Estimated by a model fitted to DFT

m-HfO2, nearest-neighbour configuration of an extra Na atom between lattice sites and the Na interstitial; surrogate HSE06; defect-pair binding energy for Na_i(+1) + Na_i(+1) → Na_i–Na_i(+2): -0.11 eV
wurtzite GaN, nearest-neighbor pair of yttrium substituting for gallium and phosphorus substituting for nitrogen; ML-estimated HSE06; pair binding energy (P_N(+1) + Y_Ga(0) → P_N–Y_Ga(+1)): -0.18 eV